formula  symmetry  functional  predicted electronic band gap [eV]
ZnCdTeSe  R3m, rhombohedral  ML-QSGW  2.08